Rough figures, taken from calculations and perturbed at random

[approximate DFT-r2SCAN] WS2 (space group P63/mmc), Br migration by the interstitial mechanism, bulk 2H, charge +1: migration barrier (within the (0 0 1) plane) = 0.38 eV
[approximate DFT-r2SCAN] fluorite-type CoSi₂, diffusion of cobalt-site gallium via cobalt vacancies: migration barrier (in all three dimensions) = 3.32 eV
[approximate DFT-r2SCAN] α-quartz GeO₂, magnesium hopping between interstitial positions, q=+2: migration barrier (along [0 0 1]) = 0.08 eV
[approximate DFT-HSE06] α-Al₂O₃ (space group R3̄c), Ga_Al–Mg_Al center (remark: some electrons of Ga_Al–Mg_Al(-3) may be the host's own): transition level below conduction band (-1/-3) = 0.56 eV
[approximate DFT-HSE06] β-Ga₂O₃, Cl_O–Zr_Ga center (remark: the host may rearrange around Cl_O–Zr_Ga(0); at or just beyond a band edge in HSE06): transition level below conduction band (+2/0) = -0.59 eV
[approximate DFT-HSE06] cubic diamond (C), Al_C–Ge_C center: transition level above valence band (+1/0) = 3.05 eV
[approximate DFT-HSE06] beta-Si3N4 (space group P63/m), Hf on Si's site next to a vacancy of N: binding energy (positive if they attract) (Fermi level at mid-gap) = 2.07 eV
[approximate DFT-HSE06] baddeleyite (ZrO₂), C_O–Ti_Zr center: binding energy (positive if they attract) (C_O(-2) + Ti_Zr(0) → C_O–Ti_Zr(-2)) = 0.41 eV
[approximate DFT-HSE06] diamond cubic Si (space group Fd-3m), In on Si's site next to interstitial Cr: transition level above valence band (+1/0) = 0.5 eV
[approximate DFT-HSE06] wurtzite AlN, Be_Al–Mg_Al center: transition level above valence band (-1/-2) = 1.72 eV
[approximate DFT-HSE06] wurtzite ZnO (space group P63mc), Cu on Zn's site next to F on O's site: binding energy (positive if they attract) (between neutral defects) = 1.27 eV
[approximate DFT-HSE06] zinc-blende ZnTe, tin hopping between interstitial positions, q=0: migration barrier (in all three dimensions) = 0.28 eV
[approximate DFT-HSE06] cubic AlAs, V_Al–Hᵢ center (remark: v_Al–H_i can rearrange into a lower defect): transition level above valence band (0/-1) = 0.25 eV
[approximate DFT-HSE06] monoclinic HfO₂ (space group P2₁/c), N_O–S_O center (remark: a level of N_O–S_O may be missing): binding energy (positive if they attract) (Fermi level at the conduction band's bottom) = 0.43 eV
[approximate DFT-HSE06] zinc-blende InP (space group F-43m), Mg on In's site next to interstitial H: binding energy (positive if they attract) (Fermi level at the conduction band's bottom) = 0.69 eV
[approximate DFT-HSE06] InGaZnO4 (space group P2/m), Co migration by the interstitial mechanism, ordered crystalline, charge +2, unpaired electrons: 3: migration barrier (along [0 1 0]) = 0.37 eV